Formula  Space group  System  Functional  κ$_L$ (isotopically pure) [W/(m K)]
SrLa$_2$Te$_4$  Cmcm, orthorhombic  evaluated at temperature T = 300 K  ML-r2SCAN+rVV10  1.00